monoclinic La3IrGa in C2/m was studied in ML-DFT-r2SCAN, where its states at Fermi level with spin-orbit coupling equals 0.8 per eV per atom.